Formula  Symmetry  Method  Shear modulus [GPa]
monoclinic AgTa2Te4  #12  ML-r2SCAN+rVV10  25